Estimated by a model fitted to DFT

estimated HSE06 run on rutile TiO2, Re substituting for Ti beside Ca in place of one Ti atom finished: fixed-charge binding energy for Ca_Ti(-2) + Re_Ti(+3) → Ca_Ti–Re_Ti(+1) = 0.49 eV
estimated HSE06 run on 4H-SiC, Ti_Si-C_i pair finished: neutral-state association energy = 1.17 eV
estimated HSE06 run on wurtzite AlN, nearest-neighbor pair of zirconium in place of one aluminum atom and strontium substituting for aluminum finished: energy gain upon Sr_Al(0) + Zr_Al(+1) → Sr_Al–Zr_Al(+1) = 0.27 eV
ML-predicted HSE06 run on HfSiO4 (space group I41/amd), 1NN complex of N at a site normally held by O with the La_Si substitutional defect finished: binding energy of the complex formed via La_Si(-1) + N_O(0) → La_Si–N_O(-1) = 0.33 eV
surrogate HSE06 run on zinc-blende ZnS (space group F-43m), H_i defect paired with the Be-on-Zn substitution at nearest-neighbour distance finished: association energy for Be_Zn(0) + H_i(-1) → Be_Zn–H_i(-1) = 0.37 eV
estimated HSE06 run on molybdenite (MoS2) (space group P63/mmc), Mg_Mo-Ta_Mo complex finished: binding energy (positive if they attract) (Fermi level at the valence band's top) = 0.4 eV
ML-HSE06 run on monoclinic Ga2O3, Nb-on-Ga substitution next to Li occupying one Ga site finished: Fermi-level-dependent binding energy at the host's own trapped hole's level = -0.17 eV
ML-HSE06 run on monoclinic ZrO2 (space group P21/c), Re on Zr's site next to Sr on Zr's site finished: pair binding energy (Re_Zr(+2) + Sr_Zr(-2) → Re_Zr–Sr_Zr(0)) = 1.06 eV
ML-estimated HSE06 run on 2H-WS2 (space group P63/mmc), Ga occupying one S site and one I atom in place of a host S atom on neighbouring sites finished: binding energy evaluated at the valence band's top = -0.02 eV
estimated HSE06 run on wurtzite ZnO, Mg-on-Zn substitution as a nearest neighbour of the Cl-on-O substitution finished: binding energy (positive if they attract) (Fermi level at the conduction band's bottom) = -0.11 eV
ML-predicted HSE06 run on SiGe, ordered as zinc blende (the real alloy is random), As on the Ge site paired with a Ga atom occupying a Ge site finished: binding energy of the neutral pair = 1.43 eV
ML-HSE06 run on bixbyite Sc2O3, Fe on Sc's site next to interstitial Fe finished: pair binding energy (Fe_Sc(-2) + Fe_i(-1) → Fe_Sc–Fe_i(-3)) = 0.79 eV
surrogate HSE06 run on diamond-cubic Ge (space group Fd-3m), Ni_i interstitial beside a Pd_Ge substitution finished: binding energy (positive if they attract) (Pd_Ge(0) + Ni_i(0) → Pd_Ge–Ni_i(0)) = 0.51 eV
surrogate HSE06 run on zinc-blende CdTe (space group F-43m), Br on Te's site next to I on Te's site finished: binding energy evaluated at mid-gap = -0.18 eV
ML-predicted HSE06 run on zinc-blende GaAs, As on Ga's site next to Fe on Ga's site finished: energy released by the reaction As_Ga(+1) + Fe_Ga(0) → As_Ga–Fe_Ga(+1) = 0.58 eV
ML-predicted HSE06 run on Hf0.5Zr0.5O2 in hafnia's polar orthorhombic form, with Hf and Zr in alternate (001) planes, barium on the hafnium site next to fluorine in place of one oxygen atom finished: binding energy (positive if they attract) (Ba_Hf(-2) + F_O(-1) → Ba_Hf–F_O(-3)) = 0.75 eV
ML-estimated HSE06 run on wurtzite GaN, one Y atom in place of a host Ga atom with the Mg-on-Ga substitution as its nearest neighbour finished: binding energy, neutral complex from neutral partners = 0.08 eV
ML-HSE06 run on orthorhombic Si2N2O, V_N defect adjacent to an extra H atom between lattice sites finished: binding energy for E_F pinned at mid-gap = 3.18 eV
ML-predicted HSE06 run on θ-Al2O3, nearest-neighbor pair of Cl at an O site and As on the O site finished: E_B (neutral) = 4.08 eV
surrogate HSE06 run on monoclinic HfO2 (space group P21/c), vacancy of Hf next to interstitial Co finished: binding energy (Fermi level at the host's own trapped hole's level) = 0.79 eV
ML-HSE06 run on tetragonal SrTiO3 (space group I4/mcm), 1NN complex of Na on the Sr sublattice with a single Fe atom replacing Sr finished: binding energy with the Fermi level at the conduction band's bottom = -0.18 eV
estimated HSE06 run on α-quartz SiO2, nearest-neighbour configuration of B on the Si sublattice and interstitial C finished: binding energy for B_Si(-1) + C_i(+1) → B_Si–C_i(0) = 2.82 eV
estimated HSE06 run on bixbyite In2O3, C_In-S_O complex finished: binding energy for all-neutral constituents = 1.6 eV
surrogate HSE06 run on bulk 2H-WSe2, N substituting for Se with Ag at a site normally held by W as its nearest neighbour finished: binding energy (positive if they attract) (Ag_W(-1) + N_Se(-1) → Ag_W–N_Se(-2)) = -0.07 eV
surrogate HSE06 run on diamond cubic Si, Be substituting for Si as a nearest neighbour of Pd on the Si sublattice finished: energy gain upon Be_Si(-2) + Pd_Si(+2) → Be_Si–Pd_Si(0) = 1.95 eV
ML-estimated HSE06 run on crystalline InGaZnO4, with Ga and Zn ordered in rows, Y on the Zn sublattice adjacent to the Be_Ga substitutional defect finished: binding energy, neutral complex from neutral partners = 2.8 eV
ML-predicted HSE06 run on rhombohedral LaAlO3, nearest-neighbor pair of an Al vacancy and Fe at an Al site finished: pair binding energy (Fe_Al(+1) + v_Al(+2) → Fe_Al–v_Al(+3)) = -0.01 eV
estimated HSE06 run on GaSb-I, one Ti atom in place of a host Ga atom as a nearest neighbour of one Al atom in place of a host Ga atom finished: reaction energy gain for Al_Ga(0) + Ti_Ga(+1) → Al_Ga–Ti_Ga(+1) = -0.01 eV
ML-HSE06 run on zinc-blende AlAs (space group F-43m), S occupying one As site and C occupying one As site on neighbouring sites finished: binding energy (positive if they attract) (Fermi level at the conduction band's bottom) = 0.36 eV
ML-HSE06 run on h-BN (space group P63/mmc), complex of a single F atom replacing N and the Mg_B substitutional defect at nearest-neighbour separation finished: binding energy (positive if they attract) (between neutral defects) = 5.03 eV
ML-HSE06 run on 3C-GaP, C on Ga's site next to Zn on Ga's site finished: neutral complex dissociation energy = 2.11 eV
estimated HSE06 run on zinc-blende ZnSe, Y on Zn's site next to a vacancy of Zn finished: binding energy with the Fermi level at the conduction band's bottom = 0.96 eV